Output of a DFT surrogate for possibly hypothetical materials:

ML-r2SCAN run on monoclinic RhSbS (space group P21/c) finished: hole polaron effective mass = 0.33 mₑ
ML-r2SCAN run on triclinic MnZnCu2GeTeSe4 (space group P1) finished: hole polaron effective mass = 0.7 mₑ
ML-r2SCAN+rVV10 and r2SCAN run on tetragonal Ag2MgSnTe4 (space group I-4) finished: hole polaron effective mass = 0.37 mₑ
ML-r2SCAN run on monoclinic LiTbP4O12 (space group C2/c) finished: hole polaron effective mass = 18 mₑ